Compound	Space group	Theory	Bulk elastic modulus [GPa]
Ni2HfZrS6	R3, #146	ML-r2SCAN+rVV10	99
Sr6CaPt17	R3m, #160	ML-r²SCAN	143